Learned estimates of DFT results for real and hypothetical materials

[ML-DFT (r2SCAN)] amorphous Ta55Sr45 oxide (remark: a learned potential made the glass): static relative permittivity εr = 14.4
[ML-DFT (r2SCAN)] Be4 Ge3 O16 Ti3 (space group P1, #1): B0 = 176 GPa
[ML-DFT (r2SCAN)] melt-quenched amorphous Hf0.64Si0.31Al0.05Ox (remark: a learned potential made the glass): static relative permittivity εr = 12.3
[ML-DFT (r2SCAN)] Ba1 La1 Mg1 N1 O5 W1 (space group P1, #1), temperature: 300: mean κ_lat at 300 K with no phonon–isotope scattering (r2SCAN phonon BTE) = 2.59 W m-1 K-1
[an ML model of a dielectric-dependent hybrid + spin-orbit coupling] β-Al0.25In0.25Ga1.5O3/β-Al1.5In0.25Ga0.25O3 on β-Al0.75In0.5Ga0.75O3(001) (remark: this method failed a lab check): VBM of β-Al0.25In0.25Ga1.5O3 relative to β-Al1.5In0.25Ga0.25O3 = 0.32 eV
[ML-r2SCAN+rVV10] melt-quenched amorphous Y0.59Ta0.41Ox (remark: a learned potential made the glass): Young modulus = 109 GPa
[ML-hybrid DFT (HSE06)] Bi16 Ir7 O40 Sn1 (space group P1, #1): predicted energy band gap = 0.60 eV
[ML-DFT (r2SCAN)] Au1 Fe14 Zr1 (space group P4/mmm, #123): plasma energy ħω_p = 4.09 eV
[ML-r2SCAN and r2SCAN+rVV10] Sc(H2PO4)(PO4)·2H2O (space group P21): static εr = 5.96
[ML-DFT (r2SCAN)] As64 V15 Zr1 (space group C2, #5): B0 = 65 GPa
[ML-r2SCAN+U] K1 O8 Y3 (space group P-3m1, #164): effective mass (holes) = 2.81 m₀
[ML-DFT (r2SCAN)] B6 C3 Mg3 N7 (space group R-3c, #167): static εr = 8.4
[ML-r2SCAN with HSE06's shift] melt-quenched amorphous Al0.56Mg0.44Ox (remark: a learned potential made the glass; this method failed a lab check): predicted Tauc-plot optical bandgap = 4.90 eV
[ML-hybrid DFT (HSE06)] Pt2GaP (space group Fmmm): predicted energy band gap = 0.00 eV
[ML-hybrid DFT (HSE06)] La3Be4In21As16Se16 (space group R3): predicted energy band gap = 1.23 eV
[ML-r2SCAN+rVV10] Cmcm NbB(001) on P41212 TeO2(101) (remark: this method failed a lab check): work of separation W_sep = 2.79 J/m^2
[ML-DFT (r2SCAN)] Sc3Pt/a-SiO2 gate stack (remark: a learned potential made the glass): unrelaxed interfacial separation energy per unit area = 3.17 J/m^2
[ML-hybrid DFT (HSE06)] La2 Mg1 S4 (space group Fd-3m, #227): electronic contribution to the dielectric constant = 4.75
[ML-r2SCAN, quasi-harmonic to first order] In1 Mo1 Nb6 (space group Pm-3, #200): mean linear thermal expansion coefficient at 300 K from r2SCAN = 6.4 10⁻⁶/K
[ML-DFT (r2SCAN)] (11-1) Ge16 Hf15 Pt1 surface (space group Cm, #8): electron work function = 4.22 eV
[ML-r2SCAN+U] SrNi2TeO6 (space group R3), at 300 K: monoisotopic lattice thermal conductivity = 5.0 W m-1 K-1
[ML-DFT (r2SCAN)] Sb3Tl on amorphous ZrO2 with 4.5 O/nm² between them (remark: a learned potential made the glass; this method failed a lab check): effective work function = 4.85 eV
[ML-r2SCAN+rVV10] HgO (space group R-3m) (remark: without LO-TO splitting): highest phonon wavenumber at q = 0 (without LO–TO splitting) = 575 cm^-1
[ML-r2SCAN+rVV10] I4/mcm W2B(101) on P63/mmc Ru(0001) (remark: this method failed a lab check): work of separation W_sep = 5.60 J/m^2
[ML-r2SCAN+rVV10] double-layer CdCl2 (remark: this method failed a lab check): ideal work of separation = 0.181 J/m^2
[ML-r2SCAN+rVV10] (10-10) In1 Rb6 S4 surface (space group P63mc, #186): E_surf = 0.26 J/m^2
[an ML model of a dielectric-dependent hybrid + spin-orbit coupling] BiAlO3–AgTaO3 heterointerface, coherently strained to (001)-oriented SrTiO3 (remark: this method failed a lab check): CBM of AgTaO3 relative to BiAlO3 = 0.57 eV
[ML-DFT (r2SCAN)] melt-quenched amorphous Si0.52P0.34Mo0.14 (remark: a learned potential made the glass): gravimetric density = 4.00 g/cm3
[ML-DFT (r2SCAN)] Pd7 Ru3 (space group C2/m, #12), neutral Pd vacancy defect, Pd-rich: ΔEf = 1.25 eV
[ML-DFT (r2SCAN)] crystalline Mo3Ir on amorphous Al2O3 with 2 O/nm² between them (remark: a learned potential made the glass): unrelaxed interfacial separation energy per unit area = 2.30 J/m^2
[ML-DD-RSH-CAM] Bi3 O7 Sb1 (space group P-1, #2), W replacing Sb (remark: further charges may be stable): charge-state transition level (+1/0) referenced to the VBM = 2.92 eV
[ML-r2SCAN+rVV10] As5 Hf1 Y4 (space group I4/mmm, #139): E_f = -1.67 eV atom⁻¹